Predictions of a model fitted to DFT for possibly hypothetical materials (not simulated directly)

ML-r2SCAN+rVV10 gives amorphous (HfO2)0.537(Al2O3)0.22(SiO2)0.244 (remark: a learned potential made the glass) a formation energy E_f of -3.4 eV per atom. ML-HSE gives Mg7Mn8Sc4Po21 [C2/m] a formation energy from the elements of -0.7 eV per atom. ML-r²SCAN gives Y2Hf2Mn5Si2PdRu [I4/mmm] a shear modulus of elasticity of 67 GPa. ML-r²SCAN predicts that TiSi/Ga2AsP(110) has an interface energy per unit area of 0.9 J/m².